Calculated results with some random noise added

Crystal, Space group, System, Method, Remark, Result
wurtzite GaN, P63mc, 1NN complex of Fe substituting for Ga with one C atom in place of a host N atom, approximate HSE06, -, transition level above valence band (0/-1) 1.23 eV
beta-Si3N4, -, extra O atom between lattice sites immediately neighbouring the Al_Si substitutional defect, approximate HSE06, the host may rearrange around Al_Si–O_i(-3), location of ε(-1/-3) above the valence band edge 3.28 eV